| Compound | Functional | Remark | Predicted Tauc optical gap [eV] |
|---|---|---|---|
| amorphous Al61Si39 oxynitride with 19% N | ML-r2SCAN with HSE06's shift | a learned potential made the glass; this method failed a lab check | 5.5 |
| amorphous Ge9As52Se39 (at.%) | ML-r2SCAN with HSE06's shift | a learned potential made the glass; this method failed a lab check | 1.3 |
| amorphous (SnO2)0.865(HfO2)0.094(In2O3)0.042 | ML-r2SCAN with HSE06's shift | a learned potential made the glass; this method failed a lab check | 2.4 |
| amorphous As32P29Se8S31 (at.%) | ML-r2SCAN with HSE06's shift | a learned potential made the glass; this method failed a lab check | 1.5 |
| amorphous Ge21As35Te26Se18 (at.%) | ML-r2SCAN with HSE06's shift | a learned potential made the glass; this method failed a lab check | 0.8 |
| amorphous Si85Ga15 oxynitride with 70% N | ML-r2SCAN with HSE06's shift | a learned potential made the glass; this method failed a lab check | 4.4 |
| amorphous Mo87Ge13 oxide | ML-r2SCAN with HSE06's shift | a learned potential made the glass; this method failed a lab check | 4.0 |
| amorphous Hf77Ba13Al10 oxide | ML-r2SCAN with HSE06's shift | a learned potential made the glass; this method failed a lab check | 5.6 |
| amorphous In38Ag3Se41Te18 | ML-r2SCAN with HSE06's shift | a learned potential made the glass; this method failed a lab check | 1.0 |
| amorphous Si47Ta26Ir15Ba12 oxide | ML-r2SCAN with HSE06's shift | a learned potential made the glass; this method failed a lab check | 4.6 |
| amorphous (GeO2)0.681(TiO2)0.238(Ta2O5)0.049(La2O3)0.032 | ML-r2SCAN with HSE06's shift | a learned potential made the glass; this method failed a lab check | 4.7 |
| amorphous (SnO2)0.625(HfO2)0.26(ZrO2)0.073(In2O3)0.042 | ML-r2SCAN with HSE06's shift | a learned potential made the glass; this method failed a lab check | 3.1 |
| amorphous Si71Pd29 oxide | ML-r2SCAN with HSE06's shift | a learned potential made the glass; this method failed a lab check | 4.1 |
| amorphous Si50Na34Al16 oxide | ML-r2SCAN with HSE06's shift | a learned potential made the glass; this method failed a lab check | 5.9 |
| amorphous La0.77Ti0.13Sr0.1O0.439N0.717 | ML-r2SCAN with HSE06's shift | a learned potential made the glass; this method failed a lab check | 2.6 |
| amorphous Al0.63La0.31P0.06O0.813N0.498 | ML-r2SCAN with HSE06's shift | a learned potential made the glass; this method failed a lab check | 4.1 |
| amorphous (HfO2)0.81(WO3)0.19 | ML-r2SCAN with HSE06's shift | a learned potential made the glass; this method failed a lab check | 4.2 |
| amorphous (Al2O3)0.9(Nb2O5)0.1 | ML-r2SCAN with HSE06's shift | a learned potential made the glass; this method failed a lab check | 4.5 |
| amorphous Al0.49Si0.48Ba0.03O0.992N0.489 | ML-r2SCAN with HSE06's shift | a learned potential made the glass; this method failed a lab check | 5.3 |
| amorphous Hf41Ge47Sb12 (at.%) | ML-r2SCAN with HSE06's shift | a learned potential made the glass; this method failed a lab check | 2.0 |
| amorphous Ti40In20S40 (at.%) | ML-r2SCAN with HSE06's shift | a learned potential made the glass; this method failed a lab check | 2.2 |
| amorphous (ZrO2)0.788(Nb2O5)0.158(Lu2O3)0.055 | ML-r2SCAN with HSE06's shift | a learned potential made the glass; this method failed a lab check | 4.4 |
| amorphous Si0.92B0.08O1.127N0.555 | ML-r2SCAN with HSE06's shift | a learned potential made the glass; this method failed a lab check | 5.4 |
| amorphous (Ta2O5)0.325(TiO2)0.411(TeO2)0.265 | ML-r2SCAN with HSE06's shift | a learned potential made the glass; this method failed a lab check | 4.1 |